Approximate values from a learned model for materials that may not exist (not simulated directly):

Crystal; Space group; Functional; Electrical resistivity at 300 K [uOhm cm]
CsTaMoReBa3; P21/m; ML-r²SCAN; 71
In8Sn11Bi2N; P1; ML-r²SCAN; 99
MnFeCo5N9; Pm-3m; ML-PBEsol; 33
Mn2C; R-3m; ML-r²SCAN; 33
Ti3Ge2Bi3Te7; P-31m; ML-PBEsol + spin-orbit coupling; 104
NaPd2SnGe; P21/m; ML-r²SCAN; 27
CuAsSe; P213; ML-r²SCAN; 43
ThZr2InSi2B2; P-6m2; ML-r²SCAN; 25
Ca4Mn5Pd6Au4; F-43m; ML-r²SCAN; 30
Pd2Au7; P-31m; ML-r²SCAN; 3.8
CuHf2S4; Fd-3m; ML-r²SCAN; 60
Li12In5GaPPd5; P63/m; ML-r²SCAN; 20
SrRu2Si2; P31m; ML-r²SCAN; 32
Dy3Co4Cu2; R3; ML-r²SCAN; 65
Zn2Sn; Imm2; ML-r²SCAN; 14
Zr2Ti2P3S; P1; ML-PBEsol; 43